Machine-learning estimates, not calculations

| compound | functional | remark | work of separation W_sep [J/m²] |
|---|---|---|---|
| sodium chloride (001)/lanthanum(001) interface | surrogate r2SCAN+rVV10 | this method failed a lab check: a work of adhesion's change between two substrates | 0.32 |
| nickel disilicide (110)/calcium(001) interface | surrogate r2SCAN+rVV10 | this method has passed no lab check, and failed one on pairs that react | 2.19 |
| hexagonal niobium nitride (10-11)/cubic germanium telluride (111) junction | surrogate r2SCAN+rVV10 | this method failed a lab check: work of separation | 2.39 |
| tetragonal diiron boride (211)/orthorhombic Fe3Al2Si4(021) junction | surrogate r2SCAN+rVV10 | - | 3.86 |